Estimates for ideal, clean interfaces

compound & functional & remark & result \\
\hline
perovskite CaSnO$_3$(010)/ZnAl$_2$O$_4$(110) stack & ML-predicted r2SCAN+rVV10 & - & work per unit area to separate the interface into two free surfaces 1.58 J m⁻² \\
I4/mcm W2B(101) on P6/mmm MgB2(10-11) & ML-predicted r2SCAN+rVV10 & - & work per unit area to separate the interface into two free surfaces 3.96 J m⁻² \\
YCo$_5$(0001)/CuAl(10$\bar{1}$) stack & ML-predicted r2SCAN+rVV10 & - & work per unit area to separate the interface into two free surfaces 3.97 J m⁻² \\
Al(100)/Ho(10$\bar{1}$0) stack & ML-predicted r2SCAN+rVV10 & - & work per unit area to separate the interface into two free surfaces 2.7 J m⁻² \\
Nb$_5$Ge$_3$(110)/YPd$_3$(111) stack & ML-predicted r2SCAN+rVV10 & - & work per unit area to separate the interface into two free surfaces 3.33 J m⁻² \\
ScAl$_3$(100)/CsF(100) stack & ML-predicted r2SCAN+rVV10 & this method failed a lab check: work of separation & work per unit area to separate the interface into two free surfaces 0.82 J m⁻² \\
orthorhombic BaTiO$_3$(010)/NaCl(110) stack & ML-predicted r2SCAN+rVV10 & - & work per unit area to separate the interface into two free surfaces 0.95 J m⁻² \\
NbAs$_2$(20$\bar{1}$)/RbO(011) stack & ML-predicted r2SCAN+rVV10 & this method failed a lab check: work of separation & work per unit area to separate the interface into two free surfaces 0.56 J m⁻² \\
Ti$_5$Se$_4$(110)/LiPd(10$\bar{1}$0) stack & ML-predicted r2SCAN+rVV10 & - & work per unit area to separate the interface into two free surfaces 1.92 J m⁻² \\
TmNiSb(100)/Cu$_2$O(110) stack & ML-predicted r2SCAN+rVV10 & - & work per unit area to separate the interface into two free surfaces 2.36 J m⁻² \\
Ga(010) in contact with N-terminated Ta$_2$N(0001) (ε-Fe2N structure) & ML-predicted r2SCAN+rVV10 & this method has passed no lab check, and failed one on pairs that react & reversible work per unit area to separate the interface into two free surfaces 1.58 J m⁻² \\
Sr$_3$SnO(110)/HfO$_2$(011) [Pbca] stack & ML-predicted r2SCAN+rVV10 & this method failed a lab check: work of separation & work per unit area to separate the interface into two free surfaces 1.41 J m⁻² \\
NiAl(110)/Nb$_2$Se(100) stack & ML-predicted r2SCAN+rVV10 & - & work per unit area to separate the interface into two free surfaces 2.09 J m⁻² \\
Pt$_2$B(0001)/Ni$_3$Si(100) stack & ML-predicted r2SCAN+rVV10 & - & work per unit area to separate the interface into two free surfaces 4.48 J m⁻² \\
P213 PdGa(100) on P21/m ZrSe3(001) & ML-predicted r2SCAN+rVV10 & this method failed a lab check: work of separation & work per unit area to separate the interface into two free surfaces 0.75 J m⁻² \\
GeSb$_2$Te$_4$(0001)/BaMg$_2$As$_2$(0001) stack & ML-predicted r2SCAN+rVV10 & - & work per unit area to separate the interface into two free surfaces 0.58 J m⁻² \\
NdMg$_2$(111)/Pm(0001) stack & ML-predicted r2SCAN+rVV10 & - & work per unit area to separate the interface into two free surfaces 1.96 J m⁻² \\
Cmcm FeAl6(001) on R-3m RbSmSe2(0001) & ML-predicted r2SCAN+rVV10 & this method failed a lab check: work of separation & work per unit area to separate the interface into two free surfaces 0.28 J m⁻² \\
P63/mmc Nb2GaC(0001) on P63/mmc SrCuAs(10-12) & ML-predicted r2SCAN+rVV10 & this method failed a lab check: work of separation & work per unit area to separate the interface into two free surfaces 2.57 J m⁻² \\
ZrS(001)/Pd(110) stack & ML-predicted r2SCAN+rVV10 & - & work per unit area to separate the interface into two free surfaces 2.25 J m⁻² \\
Sb(0001) on WC-ended W2C(110) (ζ-Fe2N structure) & ML-predicted r2SCAN+rVV10 & this method has passed no lab check, and failed one on pairs that react & reversible work per unit area to separate the interface into two free surfaces 2.09 J m⁻² \\
Au(100)/ZnSnP$_2$(100) stack & ML-predicted r2SCAN+rVV10 & this method failed a lab check: work of separation & work per unit area to separate the interface into two free surfaces 1.47 J m⁻² \\
Ag$_2$ZnSiO$_4$(010)/ZnF$_2$(101) stack & ML-predicted r2SCAN+rVV10 & - & work per unit area to separate the interface into two free surfaces 0.84 J m⁻² \\
Pm-3n W(100) on R-3m CaCN2(01-12) & ML-predicted r2SCAN+rVV10 & this method failed a lab check: work of separation & work per unit area to separate the interface into two free surfaces 1.43 J m⁻² \\